Estimates for ideal, clean interfaces

We ran surrogate r²SCAN+rVV10 on Cmcm ZrGe2(010) on Pa-3 PtP2(100) (remark: this method failed a lab check: work of separation) and found that its work of separation is 2.54 J/m².
We ran surrogate r²SCAN+rVV10 on Pnma FeB(210) on Fm-3m NiO(100) (remark: this method failed a lab check: work of separation) and found that its work of separation is 1.23 J/m².